{"compound": "V₂Rh₂Zn₉", "space_group": "Imm2, No. 44", "method": "ML-HSE06", "predicted band-gap energy [eV]": 0.00}
{"compound": "Hg(HF)₂(VF₆)₂", "space_group": "R3c, No. 161", "method": "ML-HSE06", "predicted band-gap energy [eV]": 4.81}
{"compound": "NiInBaS₃", "space_group": "P1̄, No. 2", "method": "ML-HSE06", "predicted band-gap energy [eV]": 1.69}
{"compound": "CaAgInF₆", "space_group": "P3̄1c, No. 163", "method": "ML-HSE06", "predicted band-gap energy [eV]": 4.07}
{"compound": "Cu₃GeCl₂F₆", "space_group": "C2/m, No. 12", "method": "ML-HSE06", "predicted band-gap energy [eV]": 0.00}
{"compound": "ThNb₃In₄F₁₅", "space_group": "P3̄, No. 147", "method": "ML-HSE06", "predicted band-gap energy [eV]": 1.34}
{"compound": "MgSc₂TiN₄", "space_group": "P4/mmm, No. 123", "method": "ML-HSE06", "predicted band-gap energy [eV]": 0.63}
{"compound": "CdGaAlTe4", "space_group": "I-4", "method": "ML-HSE06", "predicted band-gap energy [eV]": 2.13}
{"compound": "(NH₄)₂NaRh(NO₂)₆", "space_group": "Fm3̄, No. 202", "method": "ML-HSE06", "predicted band-gap energy [eV]": 4.27}
{"compound": "KNaAl2Cd2Ga2Te8", "space_group": "Ibam", "method": "ML-DD-RSH-CAM with spin-orbit coupling", "predicted band-gap energy [eV]": 1.91}
{"compound": "RaZr₆Te₈", "space_group": "Imm2, No. 44", "method": "ML-HSE06", "predicted band-gap energy [eV]": 0.00}
{"compound": "Na₂PbMnCl₆", "space_group": "R3, No. 146", "method": "ML-HSE06", "predicted band-gap energy [eV]": 4.79}
{"compound": "Be₇Al₈ReTa₈N₂₄", "space_group": "P1, No. 1", "method": "ML-HSE06", "predicted band-gap energy [eV]": 1.14}
{"compound": "Gd₃Si₂AsO₁₁", "space_group": "P1̄, No. 2", "method": "ML-HSE06", "predicted band-gap energy [eV]": 5.68}
{"compound": "Bi₂W₂O₇(TeO₃)₂", "space_group": "P1̄, No. 2", "method": "ML-HSE06", "predicted band-gap energy [eV]": 3.93}
{"compound": "EuMg₂Bi₂", "space_group": "R3m, No. 160", "method": "ML-HSE06", "predicted band-gap energy [eV]": 0.53}